Values estimated by a neural network for known or invented materials (not simulated directly):

## ordered Zr0.25Hf0.75N in R32
ML-r2SCAN, quasi-harmonic to first order results
r2SCAN-calculated average linear thermal expansivity at T = 300 K: 6.3 10⁻⁶/K

## SrLa2O6 in P-31m, O migration by the interstitial mechanism, path: the easiest
ML-HSE06 on a learned potential's paths results
activation energy for migration: 1.26 eV

## NiAgSbTe3 in P2_12_12_1, Ag antisite on the Ni site, in the growth regime where the defect forms most readily
ML-r2SCAN with HSE06 band edges results
remark: further charges may be stable
defect formation energy at mid-gap: 0.46 eV

## junction between Si0.46875Ge0.53125 and Si0.28125Ge0.65625Sn0.0625, strained to Si0.25Ge0.75 (110)
ML-HSE06 with spin–orbit coupling results
remark: this method failed a lab check
valence-band edge of Si0.46875Ge0.53125 above that of Si0.28125Ge0.65625Sn0.0625: -0.29 eV

## MoBaB2O7 in Pbcm, at a temperature of 300 K
ML-r²SCAN results
k_L (no isotope scattering): 1.67 W m⁻¹ K⁻¹

## junction between InAs0.8125P0.1875 and In0.5Al0.5As, strained to Al0.0625Ga0.9375As0.3125Sb0.6875 (001)
ML-HSE06 with spin–orbit coupling results
remark: this method failed a lab check
valence-band edge of InAs0.8125P0.1875 above that of In0.5Al0.5As: 0.21 eV

## junction between GaSb and AlAs0.25Sb0.75, strained to AlSb (110)
ML-HSE06 with spin–orbit coupling results
remark: this method failed a lab check
conduction-band edge of AlAs0.25Sb0.75 above that of GaSb: 0.43 eV

## Ti6O(10-10)/WSe2(0001) interface, fit 2
ML-r2SCAN+rVV10 results
remark: this method failed a lab check
work of separation: 1.31 J/m^2

## P63/mmc AgAlO2(10-10) on Fd-3m Si(111), fit 3
ML-r2SCAN+rVV10 with HSE06 band edges results
valence-band edge of AgAlO2 above that of Si: -1.72 eV

## PtIrBe12O16 in P-1
ML-r2SCAN+U results
enthalpy of formation: -2.53 eV per atom

## W on diamond(001)
ML-r2SCAN with HSE06 band edges results
remark: this method failed a lab check
electron Schottky barrier: 4.18 eV

## (001) W5Ge6 surface in I4/mmm
ML-r²SCAN results
E_vac − E_F: 4.49 eV